Machine-learning estimates for materials that may not exist (not simulated directly).

Calculations on the beryllium self-interstitial in Al<sub>2</sub>Be<sub>3</sub>C<sub>3</sub> [P3m1, no. 156] with ML-hybrid DFT (HSE06) (remark: further charges may be stable) yield a donor level (1+/0) above E<sub>v</sub> of 1.73 eV.
With ML-hybrid DFT (HSE06), we obtain for the sulfur self-interstitial in BeMg<sub>7</sub>SSe<sub>5</sub>Te<sub>2</sub> [Ibca, no. 73] (remark: further charges may be stable) a donor level (1+/0) above E<sub>v</sub> of 0.19 eV.
Calculations on a lithium interstitial in Be<sub>2</sub>OS [I-42d, no. 122] with ML-hybrid DFT (HSE06) (remark: further charges may be stable) yield a donor level (1+/0) above E<sub>v</sub> of 4.74 eV.
Calculations on a silicon-for-gallium substitution in AgGa<sub>3</sub>Te<sub>5</sub> [P2<sub>1</sub>3, no. 198] with ML-hybrid DFT (HSE06) (remark: further charges may be stable) yield a donor level (1+/0) above E<sub>v</sub> of 1.18 eV.
Calculations on Sr on Ag's site in Ag3AuSeS [I213] with ML-DD-RSH-CAM (remark: further charges may be stable) yield a donor level (1+/0) above E<sub>v</sub> of 1.05 eV.
With ML-hybrid DFT (HSE06), we obtain for a bismuth-for-oxygen substitution in Ba<sub>2</sub>CaO<sub>6</sub>Te [Fm-3m, no. 225] (remark: further charges may be stable) a donor level (1+/0) above E<sub>v</sub> of 2.75 eV.
With ML-r2SCAN with HSE06 band edges, we obtain for a strontium-for-oxygen substitution in Be<sub>7</sub>Ge<sub>3</sub>In<sub>2</sub>O<sub>9</sub> [P6<sub>3</sub>mc, no. 186] (remark: further charges may be stable) a donor level (1+/0) above E<sub>v</sub> of 0.99 eV.
With ML-r2SCAN with HSE06 band edges, we obtain for I on O's site in MgHf2O5 [Cmcm] (remark: further charges may be stable) a donor level (1+/0) above E<sub>v</sub> of 5.06 eV.
With ML-hybrid DFT (HSE06), we obtain for interstitial H in TiAs2O7 [C2/c] (remark: further charges may be stable) a donor level (1+/0) above E<sub>v</sub> of 3.83 eV.
With ML-r2SCAN+rVV10 with HSE06 band edges, we obtain for a chromium-for-copper substitution in CuLa<sub>3</sub>Se<sub>7</sub>Sn [P6<sub>3</sub>, no. 173] (remark: further charges may be stable) a donor level (1+/0) above E<sub>v</sub> of 1.47 eV.
Calculations on a fluorine-for-oxygen substitution in Cr<sub>4</sub>Mo<sub>2</sub>O<sub>9</sub> [P-3c1, no. 165] with ML-hybrid DFT (HSE06) (remark: further charges may be stable) yield a donor level (1+/0) above E<sub>v</sub> of 2.31 eV.
With ML-r2SCAN with HSE06 band edges, we obtain for a missing lanthanum atom in LaNbO<sub>4</sub> (lanthanum niobate) [C2/c, no. 15] (remark: further charges may be stable) a donor level (1+/0) above E<sub>v</sub> of 1.26 eV.
Calculations on a silicon-for-aluminum substitution in AgAlCd<sub>2</sub>S<sub>4</sub> [I-42m, no. 121] with ML-r2SCAN with HSE06 band edges (remark: further charges may be stable) yield a donor level (1+/0) above E<sub>v</sub> of 2.45 eV.
With ML-hybrid DFT (HSE06), we obtain for the oxygen self-interstitial in Cs<sub>6</sub>NiO<sub>8</sub>Ti [P-1, no. 2] (remark: further charges may be stable) a donor level (1+/0) above E<sub>v</sub> of 0.56 eV.
Calculations on a tin-for-indium substitution in ordered In<sub>0.875</sub>Ga<sub>0.125</sub>P [F-43m, no. 216] with ML-hybrid DFT (HSE06) (remark: further charges may be stable) yield a donor level (1+/0) above E<sub>v</sub> of 1.42 eV.
Calculations on a selenium-for-antimony substitution in ZnSb<sub>2</sub>O<sub>6</sub> (zinc antimonate) [P4<sub>2</sub>/mnm, no. 136] with ML-DD-RSH-CAM (remark: further charges may be stable) yield a donor level (1+/0) above E<sub>v</sub> of 3.14 eV.